Values estimated by a neural network for materials that may not exist (not calculations):

Formula & Symmetry & System & Functional & Remark & Result \\
\hline
LiCsCdSe$_{3}$ (010) & No. 8 & - & ML-r²SCAN+rVV10 & - & ionisation energy 4.51 eV \\
MgZnTe2 & Pmc21 & - & ML-r²SCAN+rVV10 & - & m$_{h}$ 0.80 m_0 \\
CdW on amorphous HfO2 & - & - & ML-r2SCAN & a learned potential made the glass; this method failed a lab check & effective workfunction Φ$_{eff}$ 3.81 eV \\
Na$_{2}$Sc$_{2}$TiSe$_{6}$ & No. 12 & neutral missing Se atom, at the Se-rich extreme & ML-r2SCAN & - & formation enthalpy 3.14 eV \\
NbIr3 on Ga2AsP(001) & - & - & ML-r2SCAN & - & γ$_{int}$ 1.07 J m⁻² \\
Sr$_{2}$As$_{2}$S$_{6}$ & No. 14 & - & ML-r2SCAN & - & predicted electronic band gap 2.67 eV \\
BaSrMgAs2 & Cmc21 & - & ML-r²SCAN+rVV10 & - & CBM effective mass 0.39 m_0 \\
hexagonal BN(0001) with an orthorhombic FeAl$_{6}$(001) overlayer & - & - & ML-r²SCAN+rVV10 with HSE06 band edges & this method failed a lab check & Schottky barrier Φ$_{n}$ 2.71 eV \\
Ti$_{3}$TcO & No. 129 & - & ML-PBEsol & - & resistivity ρ at 300 K 26.2 μΩ·cm \\
PdSb$_{2}$Se$_{6}$ & No. 5 & 300 K & ML-r2SCAN & - & monoisotopic lattice thermal conductivity 3.3 W m-1 K-1 \\
TbCo6Cu2NiS13 & C2 & Cu migration by the interstitial mechanism, charge: 1, path: the easiest & ML-HSE06 on a learned potential's paths & - & migration barrier E$_{m}$ 0.28 eV \\
Th$_{2}$N$_{2}$S & No. 71 & missing S atom & ML-r²SCAN with HSE06 band edges & further charges may be stable & acceptor ionization energy (−/0) 2.70 eV \\
Si-terminated Ti$_{3}$SiC$_{2}$(0001) (312 MAX type) with a Cr(110) overlayer & - & - & ML-r²SCAN+rVV10 & this method failed a lab check & ideal work of separation (W$_{sep}$) 4.18 J m⁻² \\
tantalum & No. 191 & dilute Mn impurity & ML-r2SCAN & - & dissolution energy from the elemental solute 0.14 eV \\
Y$_{2}$Ag$_{6}$In & No. 164 & neutral missing Y atom, at the Y-rich extreme & ML-PBEsol & - & formation enthalpy 2.44 eV \\
SiO$_{2}$/HfO$_{2}$ (amorphous, oxide dipole layer with Pa/Lu = 75/25) & - & - & ML-r2SCAN & a learned potential made the glass; this method failed a lab check; the HfO2 is largely crystalline & gate threshold voltage shift -0.113 V \\
SrAl$_{8}$B$_{4}$C$_{5}$ & No. 164 & - & ML-r2SCAN & - & direction-averaged coefficient of linear thermal expansion (CLTE) at 300 K 5.8 ppm/°C \\
Ba$_{2}$SrWO$_{6}$ & No. 12 & Nb dopant on a W site, at the allowed chemical potentials that minimize its formation energy & ML-r²SCAN with HSE06 band edges & further charges may be stable & defect formation energy at mid-gap 0.27 eV \\
Rb$_{4}$Cu$_{2}$Sb$_{3}$Te$_{3}$Pb$_{2}$ & No. 62 & - & ML-r2SCAN & - & bulk modulus B 20.9 GPa \\
Rb$_{4}$TiAg$_{4}$SnSe$_{4}$O$_{4}$ & No. 99 & - & ML-HSE06 & - & predicted electronic band gap 1.71 eV \\
TmZr$_{4}$TaGePd$_{2}$ & No. 119 & - & ML-r2SCAN & - & modulus of rigidity 42.6 GPa \\
Ho2W2C3 & C2/m & (001) surface & ML-r2SCAN & - & E$_{surf}$ 2.03 J m⁻² \\
ErS on Si(001) & - & - & ML-r²SCAN with HSE06 band edges & this method failed a lab check; 4f levels left out & Schottky barrier Φ$_{n}$ 0.50 eV \\
NbC(100)/ML Sb$_{2}$Te$_{3}$ junction & - & - & ML-r²SCAN+rVV10 & - & unrelaxed W$_{sep}$ 0.68 J m⁻² \\
Na in Al at 400 K & - & - & ML-r2SCAN & - & free energy change per solute atom on segregation from the bulk to grain boundaries -0.86 eV \\
CaAl$_{2}$ (0001) & No. 194 & - & ML-r2SCAN & - & E$_{surf}$ 0.98 J m⁻² \\
interface of K$_{0.5}$Ag$_{0.5}$TaO$_{3}$ with CaZr$_{0.75}$Ti$_{0.25}$O$_{3}$ on AgSbO$_{3}$(001) & - & - & an ML model of a dielectric-dependent hybrid+SOC & this method failed a lab check & CBO (CaZr$_{0.75}$Ti$_{0.25}$O$_{3}$ − K$_{0.5}$Ag$_{0.5}$TaO$_{3}$) 1.00 eV \\
BeVHO$_{2}$ & No. 123 & - & ML-r²SCAN and HSE06 & - & static relative permittivity 11.1 \\
Ba$_{3}$Au$_{2}$In$_{4}$ (111) & No. 38 & - & ML-LDA & - & work function 3.04 eV \\
Ba$_{3}$CrO$_{6}$ & No. 9 & - & ML-r2SCAN & - & predicted electronic band gap 1.03 eV \\
TlInGa3Ge4Se10S4 & P-1 & - & ML-r²SCAN+rVV10 & - & m$_{h}$ 3.7 m_0 \\
AlSiHfO$_{x}$ glass (Al:Si:Hf = 36:33:31) & - & - & ML-r2SCAN & a learned potential made the glass & static dielectric constant 9.1 \\